Surrogate-model predictions

1. 4H-SiC (P6₃mc, No. 186), diffusion of silicon-site sulfur via silicon vacancies, charge state +2: ML-estimated r2SCAN migration barrier 6.35 eV